Estimates, from a fitted model

For each compound: ML-estimated Poisson's ratio; ML-estimated enthalpy of formation [eV/atom]; ML-estimated melting temperature T_m [kelvins]; ML-estimated average volume per atom [Å^3]
iron ruthenium fluoride Fe3RuF12 0.13 -2.34 893 12.82
strontium thallium germanide SrTl2Ge 0.32 -0.36 906 27.6
hafnium zirconium carbide Hf0.1Zr0.9C0.94 0.19 -1.07 3574 13.24
aluminum indium antimonide Al0.8In0.2Sb (F-43m, No. 216) 0.28 -0.23 1119 29.9
neodymium holmium niobium oxide Nd2HoNbO7 0.27 -3.59 2278 13.82
CSeO2 0.29 -0.70 406 16.51
lithium silicide Li3Si 0.20 -0.25 1017 15.86
Cr-Ni-Rh compound CrNiRh 0.29 -0.07 1642 12.54
V0.1Cr1.9Se3O9 0.23 -1.43 1091 13.86
Ca3IrC3Ni0.24Ru2.76 0.32 -0.24 1619 16.01
silver sodium chloride Ag0.05Na0.95Cl 0.27 -2.04 910 22.6
DyAl3C3 0.17 -0.49 2244 12.47
phosphorus mononitride (PN) (Fm-3m, No. 225) 0.20 0.26 956 10.45
ordered K0.25Li0.75I 0.27 -1.49 760 32.2
copper oxide CuO3 0.23 -0.17 589 11.78